Neural-network predictions for possibly hypothetical materials:

[ML-r²SCAN with HSE06 band edges] LaRh₂/Si (001) interface, with interfacial Se (remark: this method failed a lab check): electron Schottky barrier = 0.4 eV
[ML-HSE06 + SOC] GaAs₀.₅Sb₀.₅–In₀.₁₈₇₅Al₀.₈₁₂₅As₀.₅₆₂₅Sb₀.₄₃₇₅ heterointerface on a (001) In₀.₁₂₅Al₀.₈₇₅As substrate (remark: this method failed a lab check): valence band offset ΔEv (positive if lower in the second layer) = 0.3 eV